Surrogate-model predictions

surrogate r2SCAN+rVV10 gives an orthorhombic niobium monoboride (111)/cubic chromium(100) stack a work of interfacial separation of 3.62 J/m².
surrogate r2SCAN+rVV10 gives a tetragonal ruthenium dioxide (110)/cubic lead sulfide (110) stack (remark: this method failed a lab check: work of separation) a work of interfacial separation of 0.87 J/m².
surrogate r2SCAN+rVV10 gives a trigonal dititanium oxide (10-10)/hexagonal Zr5Si3(10-11) stack a work of interfacial separation of 3.96 J/m².
surrogate r2SCAN+rVV10 gives R-3m As(0001) on P6/mmm ScB2(0001) a work of interfacial separation of 1.84 J/m².
surrogate r2SCAN+rVV10 gives a cubic mercuric fluoride (111)/cubic cadmium oxide (100) stack a work of interfacial separation of 1.01 J/m².
surrogate r2SCAN+rVV10 gives a tetragonal zirconia(001)/rhombohedral barium hexafluoronickelate(IV) (10-10) stack a work of interfacial separation of 0.58 J/m².
surrogate r2SCAN+rVV10 predicts that an orthorhombic Nb3B4(001)/rhombohedral Bi4Se3(0001) stack has a work of interfacial separation of 2.52 J/m².
surrogate r2SCAN+rVV10 gives a hexagonal Nb2AlC(10-10)/rhombohedral PtCoO2(11-20) stack a work of interfacial separation of 2.44 J/m².
surrogate r2SCAN+rVV10 predicts that a cubic FeCo(110)/rhombohedral Mo3Te4(01-12) stack has a work of interfacial separation of 1.49 J/m².
surrogate r2SCAN+rVV10 predicts that a tetragonal tantalum dioxide (110)/monoclinic calcium orthovanadate (201) stack (remark: this method failed a lab check: work of separation) has a work of interfacial separation of 1.25 J/m².
surrogate r2SCAN+rVV10 gives a hexagonal tantalum disilicide (10-11)/rhombohedral Pt2Te3(0001) stack a work of interfacial separation of 1.05 J/m².
surrogate r2SCAN+rVV10 predicts that a cubic HoTl(111)/cubic lanthanum nitride (100) stack (remark: this method failed a lab check: work of separation) has a work of interfacial separation of 1.4 J/m².